compound; symmetry; system; theory; tensile surface stress averaged over directions [N/m]
Mg2ZnCd2Cu2Te6; #119; (001) slab; ML-r²SCAN+rVV10; -0.07
Ag2GeTe3; #44; (010) slab; ML-r²SCAN+rVV10; 0.30
HfCaZn4; P6/mmm; (10-13) surface; ML-r2SCAN meta-GGA; 0.70
Nd3CrN5; #140; (100) slab; ML-r2SCAN meta-GGA; 0.42
FeAl4Sb5; Imm2; (011) surface; ML-r²SCAN+rVV10; 0.76
SrCr2P2; #139; (001) slab; ML-r2SCAN meta-GGA; 0.50
MgP2; P21/c; (001) surface; ML-r2SCAN meta-GGA; 0.48
URhV; #189; (10-10) slab; ML-r2SCAN meta-GGA; 1.66